# A fitted model's guesses for real and hypothetical materials (not first-principles results)

Crystal & Space group & System & Method & Remark & Result \\
\hline
Ca3Y2V2CdO12(100) & P2_1, No. 4 & from the bulk band edges & ML-HSE & - & ionization potential 6.79 eV \\
Rh & - & dilute solid solution of hafnium & ML-r²SCAN & - & heat of solution from its element -2.62 eV \\
film of P-3m1 Mg3Sb2 (10-11) on Fddd InOF (100) & - & - & ML-r2SCAN+rVV10 with HSE06 band edges & - & valence offset (film less substrate) 3.67 eV \\
HfNb on amorphous HfSiO4 & - & - & ML-r²SCAN & a learned potential made the glass & unrelaxed work of separation 2.75 J/m² \\